Estimates for ideal, clean interfaces

C2/c Nb₂O₅(001)/P1̄ Te₃SeO₈(001) interface by ML-r2SCAN+rVV10 -> work of separation per unit area 0.74 J m-2
Fm3̄m SrCl₂(111)/P3₁21 GeO₂(101̄0) interface by ML-r2SCAN+rVV10 -> work of separation per unit area 1.1 J m-2
Cmcm Fe₃Al₂Si₄(010)/R3̄m AgScO₂(0001) interface by ML-r2SCAN+rVV10 (remark: this method failed a lab check: work of separation) -> work of separation per unit area 2.76 J m-2
I4/mcm W₂B(101)/Fm3̄m PbSe(110) interface by ML-r2SCAN+rVV10 (remark: this method failed a lab check: work of separation) -> work of separation per unit area 2.04 J m-2
P6/mmm VB₂(101̄1)/P6₃/mmc TaS₂(0001) interface by ML-r2SCAN+rVV10 -> work of separation per unit area 1.02 J m-2
Fd-3m LaRh2(110) on P21/c La2Si2O7(011) by ML-r2SCAN+rVV10 (remark: this method failed a lab check: work of separation) -> work of separation per unit area 1.62 J m-2
R3̄m PdCoO₂(0001)/Pnma PtSi(100) interface by ML-r2SCAN+rVV10 -> work of separation per unit area 4.63 J m-2
P6/mmm TiB2(0001) on Cmc21 Cs2S3(110) by ML-r2SCAN+rVV10 (remark: this method failed a lab check: work of separation) -> work of separation per unit area 1.73 J m-2
Pm3̄m TiRe(110)/Pm3̄m FeRh(110) interface by ML-r2SCAN+rVV10 -> work of separation per unit area 5.71 J m-2
Pnma SrZrO₃(101)/Cmc2₁ Rb₂Se₃(010) interface by ML-r2SCAN+rVV10 -> work of separation per unit area 0.82 J m-2
Pm3̄m TmAu(111)/R3̄c Al₂O₃(0001) interface by ML-r2SCAN+rVV10 (remark: this method failed a lab check: work of separation) -> work of separation per unit area 2.95 J m-2
Sr(001) on ZrC(110) (rock salt structure) by ML-r2SCAN+rVV10 (remark: this method has passed no lab check, and failed one on pairs that react) -> interface separation energy 2.16 J m-2
Pm3̄m TiRu(110)/P6₃mc BeO(101̄0) interface by ML-r2SCAN+rVV10 (remark: this method failed a lab check: work of separation) -> work of separation per unit area 2.03 J m-2
P63/mmc Ho(0001) on P63/mmc Tm(10-10) by ML-r2SCAN+rVV10 -> work of separation per unit area 2.34 J m-2
Pm3̄m Cu₃Au(100)/I4̄2m Cu₂CdGeSe₄(001) interface by ML-r2SCAN+rVV10 (remark: this method failed a lab check: work of separation) -> work of separation per unit area 1.67 J m-2
Fm3̄m ZrC(100)/Cmcm Gd₃NbO₇(010) interface by ML-r2SCAN+rVV10 (remark: this method failed a lab check: work of separation) -> work of separation per unit area 0.99 J m-2
P4/mmm TiAlN₂(001) [rock salt (100)]/Fm3̄m PbTe(100) interface by ML-r2SCAN+rVV10 (remark: this method failed a lab check: work of separation) -> work of separation per unit area 0.97 J m-2
Im-3m W(110) on P-3m1 PtTe2(0001) by ML-r2SCAN+rVV10 -> work of separation per unit area 2.07 J m-2
P6̄m2 ZrTe(101̄1)/R3̄m B₆P(101̄1) interface by ML-r2SCAN+rVV10 (remark: this method failed a lab check: work of separation) -> work of separation per unit area 3.1 J m-2
I-4 Ni3P(110) on Fm-3m BaSe(100) by ML-r2SCAN+rVV10 (remark: this method failed a lab check: work of separation) -> work of separation per unit area 0.91 J m-2
Pm-3m TiTc(100) on Fd-3m Gd2Ti2O7(100) by ML-r2SCAN+rVV10 (remark: this method failed a lab check: work of separation) -> work of separation per unit area 1.77 J m-2
Pnma P₂O₅(100)/Fm3̄m Rb₂Te(110) interface by ML-r2SCAN+rVV10 -> work of separation per unit area 0.32 J m-2
P63/mmc Er(0001) on Fm-3m ZrO2(111) by ML-r2SCAN+rVV10 (remark: this method failed a lab check: work of separation) -> work of separation per unit area 2.32 J m-2
Pnma Nb2C(100) on P6/mmm LaZn5(11-21) by ML-r2SCAN+rVV10 -> work of separation per unit area 3.34 J m-2
I4/mmm In(110)/Pm3̄n V₃Sn(100) interface by ML-r2SCAN+rVV10 -> work of separation per unit area 2.14 J m-2
R3̄m Ti₅Al₂C₃(0001)/P4̄m2 InGaSb₂(100) [zincblende (110)] interface by ML-r2SCAN+rVV10 (remark: this method failed a lab check: work of separation) -> work of separation per unit area 2.62 J m-2
Fm3̄m Th(100)/Fm3̄m YH₂(110) interface by ML-r2SCAN+rVV10 -> work of separation per unit area 1.9 J m-2
Pbam Y₄C₅(010)/Pm3̄n Cr₃Si(111) interface by ML-r2SCAN+rVV10 -> work of separation per unit area 4.64 J m-2
Fm3̄m VN(100)/Pm3̄m Cu₃Au(100) interface by ML-r2SCAN+rVV10 -> work of separation per unit area 2.07 J m-2
Fm-3m Pd(100) on Fd-3m Si(110) by ML-r2SCAN+rVV10 (remark: this method failed a lab check: work of separation) -> work of separation per unit area 4.7 J m-2
I4₁md TaP(001)/I4/mmm TiGa₃(101) interface by ML-r2SCAN+rVV10 -> work of separation per unit area 3.95 J m-2
P6₃/mmc Mg(0001)/Fd3̄m YNi₂(111) interface by ML-r2SCAN+rVV10 -> work of separation per unit area 2.22 J m-2